Estimated by a model fitted to DFT

{"formula": "cubic Cu(111) on orthorhombic Cu2SnTe3(101)", "xc": "ML-r2SCAN+rVV10", "W_sep [J m-2]": 1.52}